| crystal | space group | case | functional | remark | result |
|---|---|---|---|---|---|
| monolayer GaTe on Ru(11-20) | - | - | ML-r2SCAN+rVV10 | - | work of adhesion W_adh for rigid separation 2.28 J/m² |
| Y5Ge3 on ZnS(001) | - | - | ML-r2SCAN with HSE06 band edges | this method failed a lab check | electron Schottky barrier 0.74 eV |
| In0.0625Al0.9375As0.75Sb0.25/In0.625Ga0.375As on AlAs0.875Sb0.125(001) | - | - | ML-HSE06 with spin–orbit coupling | this method failed a lab check | barrier height for electrons going from In₀.₀₆₂₅Al₀.₉₃₇₅As₀.₇₅Sb₀.₂₅ to In₀.₆₂₅Ga₀.₃₇₅As -0.73 eV |
| SrMg (110)/Cu₂ZnGeS₄ (001) junction | - | - | ML-r2SCAN+rVV10 | this method failed a lab check | W_sep 2.01 J/m² |
| Y2NiP | Cmcm | - | ML-r2SCAN+rVV10 | - | predicted electronic band gap 0.00 eV |
| Mg₃Sn₄Pt₃P₂ | Cmmm, no. 65 | - | ML-r2SCAN meta-GGA | - | predicted electronic band gap 0.00 eV |
| face-centered cubic Rh | - | dilute Fe dopant | ML-r2SCAN meta-GGA | - | enthalpy of solution from the pure element -0.39 eV |
| ZnInGaTe4 | I-4 | (110) surface, from the bulk band edges | ML-HSE06 hybrid DFT | - | IP 5.68 eV |
| CsZr2N3 | I4/mmm | - | ML-HSE06 hybrid DFT | - | predicted electronic band gap 2.02 eV |
| WMnSc4 | Pmmm | (112) surface | ML-r2SCAN meta-GGA | - | surface energy 1.47 J/m² |
| DyHfNiZn | F4̄3m, no. 216 | - | ML-r2SCAN meta-GGA | - | resistivity ρ at 300 K 36.4 μΩ·cm |
| amorphous silicon aluminum oxynitride (Al/(Si+Al) = 0.34, N/(N+O) = 0.37) | - | - | ML-r2SCAN meta-GGA | a learned potential made the glass | predicted band gap including tail states 3.63 eV |
| MnHf₇O₁₆ | Immm, no. 71 | (010) facet | ML-r2SCAN meta-GGA | - | IP 7.07 eV |
| Y₂GeTe₄ | C2/m, no. 12 | (100) facet | ML-r2SCAN+rVV10 | - | surface energy 0.27 J/m² |
| Nb₈TcSi | P4mm, no. 99 | - | ML-r2SCAN meta-GGA | - | B_0 189 GPa |
| amorphous SiO₂/HfO₂ with a mixed-oxide dipole layer (75% Cs, 25% Zr) | - | - | ML-r2SCAN meta-GGA | a learned potential made the glass; this method failed a lab check; the HfO2 is largely crystalline | ΔV_th -1.700 V |
| MgBe₆GeN₆ | P4/mbm, no. 127 | - | ML-r2SCAN meta-GGA | - | modulus of rigidity 144 GPa |
| LaOCl (001) with an In (110) overlayer, lattice match 2 | - | - | ML-r2SCAN+rVV10 with HSE06 band edges | this method failed a lab check | electron Schottky barrier 1.47 eV |
| Pt₂Si/InAlAs₂ (110) Schottky contact | - | - | ML-r2SCAN with HSE06 band edges | this method failed a lab check | electron Schottky barrier 0.58 eV |
| RbMgF₃ | P6₃/mmc, no. 194 | H interstitial, in the growth limit that most favours this defect | ML-r2SCAN with HSE06 band edges | further charges may be stable | defect formation energy at mid-gap 1.83 eV |
| Ba₂BiSbO₆ | C2/m, no. 12 | - | ML-r2SCAN meta-GGA | without LO-TO splitting | highest-frequency Γ mode without LO–TO splitting 679 cm-1 |
| ZnNiSrF₆ | P4₂nm, no. 102 | at 300 kelvin | ML-r2SCAN+U | - | κ_L (isotopically pure) 2.23 W/(m K) |
| LuPO₄ | P2₁/c, no. 14 | P self-interstitial | ML-HSE06 hybrid DFT | further charges may be stable | (+/0) level relative to the valence band maximum 4.60 eV |
| RbBaMnS4 | P21/m | - | ML-r2SCAN+rVV10 | - | effective mass of electrons 1.48 m₀ |
| amorphous Ta61Si32Al7 oxide | - | - | an ML model of a learned potential | - | ρ 5.03 g/cm3 |
| SrVO₃/4H-SiC (0001) Schottky contact | - | - | ML-r2SCAN with HSE06 band edges | this method failed a lab check | electron Schottky barrier 1.33 eV |
| YGa₂/AlN (101̄0) Schottky contact | - | - | ML-r2SCAN meta-GGA | - | interfacial energy 1.73 J/m² |
| BiBaO(PO₄) | P1̄, no. 2 | at 300 kelvin | ML-r2SCAN+U | - | κ_L (isotopically pure) 1.74 W/(m K) |
| La2Cu15Al2 | R-3m | - | ML-r2SCAN meta-GGA | - | resistivity ρ at 300 K 32.4 μΩ·cm |
| Ce₃Pd₂O₈ | I4/mmm, no. 139 | (112) facet | an ML model of the study of adsorption in HSE06 (starting from r2SCAN's structures) | - | H₂O adsorption energy (HSE06) -1.23 eV |
| Ti2ON | R-3m | - | ML-r2SCAN meta-GGA | - | predicted electronic band gap 0.00 eV |
| BeGaF5 | C2/c | - | ML-r2SCAN meta-GGA | - | hole effective mass m_p* 7.8 m₀ |